Estimates from a network trained on simulations for real and hypothetical materials.

Task: estimate the ML-r2SCAN result for PdCu3Au4 (C2/m).
Answer: E_form -0.1 eV atom⁻¹

Task: estimate the ML-r²SCAN with HSE06 band edges result for ZrW2 on 6H-SiC(000-1) (remark: this method failed a lab check).
Answer: Ec − EF at the interface 1.4 eV

Q: What does ML-r²SCAN with hybrid band edges give for amorphous Hf0.6Ta0.4O1.34N0.57 on 4H-SiC (remark: a learned potential made the glass; this method failed a lab check)?
A: The CBO (Hf0.6Ta0.4O1.34N0.57 − 4H-SiC) is -0.2 eV.

Task: estimate the ML-r2SCAN result for tetragonal AlSi2As (#122).
Answer: ion-clamped dielectric constant 11

Task: estimate the ML-HSE06 result for monoclinic Mg3RhY3 (#12).
Answer: predicted band-gap energy 0.0 eV

Task: estimate the ML-r2SCAN result for crystalline Ti3ZrC4/a-HfO2, interfacial oxygen 7 nm⁻² (remark: a learned potential made the glass).
Answer: unrelaxed work of separation 3.2 J m-2

Task: estimate the ML-r²SCAN0 result for tetragonal Mg2SiO4 (#139).
Answer: static relative permittivity 15

Q: What does ML-r²SCAN+rVV10 with HSE06 band edges give for the cubic hafnium oxide (111)/InSiTe3(0001) heterojunction?
A: The VBO (HfO2 − InSiTe3) is -2.2 eV.

Task: estimate the ML model of the study of adsorption in HSE06 (starting from r²SCAN's structures) result for a (100)-oriented tetragonal SnCo2Ti2Se surface (#115).
Answer: DFT-HSE06 adsorption energy of atomic sulfur -2.9 eV

Task: estimate the ML-r²SCAN with HSE06 band edges result for a Zr-on-Ti antisite in monoclinic TiZr4Pb5O15 (#8) (in the growth limit that most favours this defect) (remark: further charges may be stable).
Answer: defect formation energy E^f for a mid-gap Fermi level 0.0 eV

Q: What does ML-r2SCAN give for the (211) surface of linnaeite (Co3S4) (from the bulk band edges)?
A: The valence band maximum below the vacuum level is 5.8 eV.

Task: estimate the ML-r²SCAN+rVV10 with HSE06 band edges result for a nickel disilicide (111)/CaZn2As2(10-11) stack (remark: this method failed a lab check).
Answer: Ec − EF at the interface 1.0 eV

Q: What does ML-r²SCAN+rVV10 give for Se-Si glass (4 at.% Si, balance Se) (remark: a learned potential made the glass)?
A: The mass per unit volume is 4.1 g/cm³.

Task: estimate the ML-r2SCAN result for silicon barium boron oxide glass (Ba/(Si+Ba+B) = 0.27, B/(Si+Ba+B) = 0.15) (remark: a learned potential made the glass).
Answer: static relative permittivity 7.3

Task: estimate the ML-r2SCAN result for hexagonal AlSc2O (#194).
Answer: bulk elastic modulus 111 GPa

Task: estimate the ML-r²SCAN+rVV10 result for tantalum yttrium silicon oxide glass (Y/(Ta+Y+Si) = 0.18, Si/(Ta+Y+Si) = 0.11) (remark: a learned potential made the glass).
Answer: energy of formation from the elements -3.2 eV atom⁻¹

Q: What does ML-r²SCAN+rVV10 give for amorphous Sn59Al36Ge5 oxide (remark: a learned potential made the glass)?
A: The mass per unit volume is 5.6 g/cm³.

Q: What does ML-r2SCAN give for tetragonal In2CuPt4Ni (#121)?
A: The Drude plasma energy ħΩ_p is 4.7 eV.

Task: estimate the ML-r2SCAN result for a (001)-oriented tetragonal ZrAuSb surface (#139).
Answer: vacuum work function 4.6 eV

Task: estimate the ML-r²SCAN+rVV10 with HSE06 band edges result for an O vacancy in monoclinic PdCl2O6 (#14) (remark: further charges may be stable).
Answer: (−/0) defect level above the top of the valence band 2.6 eV

Task: estimate the ML-r²SCAN+rVV10 result for bilayer Mn(OH)2 (remark: this method failed a lab check).
Answer: work of separation 0.57 J m-2

Task: estimate the ML-HSE06 + SOC result for germanium/MgTe0.125S0.875 on a (001) GaAs substrate (remark: this method failed a lab check).
Answer: CBO (MgS0.875Te0.125 − Ge) 0.4 eV

Task: estimate the ML-HSE06 + SOC result for In0.625Al0.375As0.625Sb0.375/cadmium selenide on a (001) In0.125Ga0.875As substrate (remark: this method failed a lab check).
Answer: CBO (CdSe − In0.625Al0.375As0.625Sb0.375) -0.7 eV

Q: What does ML-HSE06 give for cubic Zn3B7O13Cl boracite?
A: The predicted band-gap energy is 6.8 eV.

Task: estimate the ML-r2SCAN result for orthorhombic Ga2HfRh (#63).
Answer: resistivity ρ at 300 K 31 micro-ohm cm

Task: estimate the ML-r2SCAN result for a (10-16)-oriented hexagonal FeTa3Y2Si6 surface (#187).
Answer: specific surface energy 1.9 J m-2

Task: estimate the ML-HSE06 result for Cr on Li's site in Li8TaNb7O24 (R3) (remark: further charges may be stable).
Answer: (0/+) defect level above the top of the valence band 4.6 eV

Q: What does ML-HSE06 give for a (512)-oriented monoclinic Ba6Te2Se3O surface (#12) (from the bulk band edges)?
A: The valence band maximum below the vacuum level is 4.5 eV.

Task: estimate the ML-r²SCAN on a learned potential's paths result for Dy migration by the vacancy mechanism in Dy2Si2O7 (C2/m) (charge: 3, path: the easiest).
Answer: diffusion barrier 1.5 eV

Q: What does ML-r²SCAN+rVV10 give for Hf-S-Te-Sb glass (30 at.% S, 19 at.% Te and 15 at.% Sb, balance Hf) (remark: a learned potential made the glass)?
A: The mass per unit volume is 8.1 g/cm³.

Task: estimate the ML-r2SCAN result for monoclinic KAs2IrO6 (#8).
Answer: bulk elastic modulus 55 GPa

Q: What does ML-r²SCAN+rVV10 with HSE06 band edges give for the silver chloride (100)/scandium phosphate (100) heterojunction?
A: The VBO (AgCl − ScPO4) is 2.3 eV.